Surrogate-model predictions

When N at an O site paired with interstitial Cu in α-quartz SiO2 is calculated with surrogate HSE06 (remark: shallow levels aren't counted), the 0/-2 level relative to the VBM is 6.98 eV. When the Cu_i defect next to one F atom in place of a host N atom in orthorhombic Si2N2O is calculated with ML-HSE06, the fixed-charge binding energy (q = -3) is 0.17 eV.